These calculated values have been blurred a little, so none is exact

When a defect pair of a Sr-on-Hf substitution and a C-on-O substitution in ferroelectric orthorhombic hafnium dioxide is calculated with approximate HSE06 hybrid DFT, the pair binding energy (positive = bound) for C_O^- + Sr_Hf^2- ⇌ (C_O–Sr_Hf)^3- is -0.09 eV.